Surrogate-model predictions

ML-r2SCAN+rVV10 gives the cubic CaO(100)/rhombohedral LaAlO3(01-12) interface a work of separation of 0.8 J/m². ML-r2SCAN+rVV10 gives the trigonal TiSe2(0001)/orthorhombic TcP3(100) interface (remark: this method failed a lab check: work of separation) a work of separation of 0.4 J/m². ML-r2SCAN+rVV10 gives the hexagonal ZrNi3(0001)/t-HfO2(100) interface (remark: this method failed a lab check: work of separation) a work of separation of 1.7 J/m². ML-r2SCAN+rVV10 predicts that the D03 Fe3Si(111)/tetragonal CdSnP2(110) interface (remark: this method failed a lab check: work of separation) has a work of separation of 2.5 J/m². ML-r2SCAN+rVV10 gives the hexagonal Re(0001)/tetragonal Ba2HfS4(001) interface (remark: this method failed a lab check: work of separation) a work of separation of 1.5 J/m². ML-r2SCAN+rVV10 predicts that the orthorhombic perovskite NaMgF3(001)/cubic Cu3VS4(110) interface has a work of separation of 0.7 J/m². ML-r2SCAN+rVV10 predicts that the cubic PrH2(111)/NaCl-type PaN(111) interface has a work of separation of 2.1 J/m². ML-r2SCAN+rVV10 gives the 3C-Ag(111)/hexagonal close-packed Lu(10-10) interface a work of separation of 2.7 J/m². ML-r2SCAN+rVV10 predicts that the cubic Co2MnSi(110)/rhombohedral MgCN2(01-12) interface (remark: this method failed a lab check: work of separation) has a work of separation of 0.6 J/m². ML-r2SCAN+rVV10 gives I4/mmm In(110) on P-31m SrSb2O6(10-12) (remark: this method failed a lab check: work of separation) a work of separation of 1.3 J/m². ML-r2SCAN+rVV10 gives the tetragonal Mo5Si3(110)/cubic NiAl(110) interface a work of separation of 3.5 J/m². ML-r2SCAN+rVV10 predicts that the orthorhombic ZrGe2(021)/face-centered cubic Al(111) interface has a work of separation of 1.7 J/m².